Output of a DFT surrogate for real and hypothetical materials:

[ML-r2SCAN] NiGa in Pm-3m, (111) surface: E_vac − EF = 4.7 eV
[ML-r2SCAN] Cu₂Pd₃(213̄2) in P3̄m1: E_vac − EF = 5.0 eV